Surrogate-model predictions

ZrO2, +3 state of Y in interstitial configuration, monoclinic | estimated r2SCAN | rate-limiting migration barrier: 2.14 eV
ZnTe (F-43m), Cr in interstitial configuration carrying total charge 0, zinc-blende | ML-r2SCAN | migration energy: 0.57 eV
C, +2 state of interstitial Ba, diamond-cubic | ML-predicted r2SCAN | energy barrier for diffusion (excluding formation): 3 eV
fcc Ag, In on the Ag site paired with a Ag vacancy | surrogate r2SCAN | migration barrier: 0.68 eV
ZnS, Br in interstitial configuration, q = +1, zinc-blende | ML-estimated r2SCAN | migration barrier: 0.67 eV
YOF (R-3m), Au interstitial carrying total charge -1, rhombohedral | ML-predicted HSE06 | long-range migration barrier: 1.45 eV
BN, vacancy-mediated Li_B (V_B partner) carrying total charge -5, zinc-blende | ML-r2SCAN | migration barrier: 3.01 eV
HfO2 (Pca21), +3 state of Sc_int, polar orthorhombic | ML-predicted r2SCAN | migration barrier: 2.56 eV
LiTaO3 (R3c), H migration by the interstitial mechanism, rhombohedral, charge -1 | estimated r2SCAN | energy barrier for diffusion (excluding formation): 0.76 eV
zinc-blende ZnSe, interstitial F atom in the +1 charge state | estimated r2SCAN | energy barrier for diffusion (excluding formation): 0.98 eV
SnO (P4/nmm), Pt migration by the interstitial mechanism, tetragonal, charge 0 | ML-estimated HSE06 | activation energy for migration: 0.9 eV
SiO2, H_i in charge state -1, α-quartz | surrogate r2SCAN | migration barrier: 0.83 eV